a-SiAlHfOxNy (Si:Al:Hf = 49:33:18, O:N = 79:21) by ML-r2SCAN meta-GGA (remark: a learned potential made the glass) → static relative permittivity εr 8.5
amorphous Mo74La15Y11 oxynitride with 35% N by ML-r2SCAN meta-GGA (remark: a learned potential made the glass) → static relative permittivity εr 20.9
amorphous Hf61Al23Zr16 oxynitride with 50% N by ML-r2SCAN meta-GGA (remark: a learned potential made the glass) → static relative permittivity εr 22.4
a-TeScAlOxNy (Te:Sc:Al = 35:33:32, O:N = 27:73) by ML-r2SCAN meta-GGA (remark: a learned potential made the glass) → static relative permittivity εr 18.3